Within ML-r²SCAN+rVV10, Nb₂MgO₂F₈ (C2/m) (temperature: 300 K) is found to have a median free path (heat carriers) of 10.7 nm.
Within ML-r2SCAN, ZnAu₂CaRb₂O₆ (P4/mmm) (temperature: 300 K) is found to have a median free path (heat carriers) of 10.5 nm.
Within ML-r2SCAN, MnSc2Se4 (Fd-3m) (at 300 K) is found to have a median free path (heat carriers) of 97 nm.
Within ML-r2SCAN, CuNpTe₂ (Pnma) (temperature: 300 K) is found to have a median free path (heat carriers) of 23.4 nm.
Pd₂ZnAg₂O₆ (C222₁) (temperature: 300 K) was studied in ML-r2SCAN, where its median free path (heat carriers) equals 15.3 nm.
CrLaO4 (Cmmm) (at 300 K) was studied in ML-r²SCAN+U, where its median free path (heat carriers) equals 9.1 nm.
RuZrSrO₅ (C2/c) (temperature: 300 K) was studied in ML-r2SCAN, where its median free path (heat carriers) equals 9.4 nm.
BaSi₂O₅ (Cmce) (temperature: 300 K) was studied in ML-r2SCAN, where its median free path (heat carriers) equals 30.0 nm.
YMgScSe4 (Imma) (at 300 K) was studied in ML-r2SCAN, where its median free path (heat carriers) equals 101 nm.
Ga₄Y₂Ca₇O₁₆ (Fd-3m) (temperature: 300 K) was studied in ML-r2SCAN, where its median free path (heat carriers) equals 51 nm.
Within ML-r2SCAN, AlGeAs (R3m) (temperature: 300 K) is found to have a median free path (heat carriers) of 228 nm.
MgCa₃P₄ (P-3) (temperature: 300 K) was studied in ML-r²SCAN+rVV10, where its median free path (heat carriers) equals 27.8 nm.